Surrogate-model predictions for possibly hypothetical materials (not first-principles results)

Task: estimate the ML-r2SCANh result for Fr3Cu2H2Cl5 (space group Immm).
Answer: site magnetic moment (max.) 0.52 Bohr magnetons

Q: What does ML-r2SCAN+rVV10 give for orthorhombic Pd₇Cd₂₄IrS₃₂ (space group P222, no. 16)?
A: The site magnetic moment (max.) is 0.52 Bohr magnetons.

Q: What does ML-r2SCAN give for monoclinic BaLaMgFeO₆ (space group Pc, no. 7)?
A: The site magnetic moment (max.) is 2.54 Bohr magnetons.

Q: What does ML-r2SCAN give for tetragonal Ti₄VPdRh₂ (space group P4₂/mmc, no. 131)?
A: The site magnetic moment (max.) is 1.08 Bohr magnetons.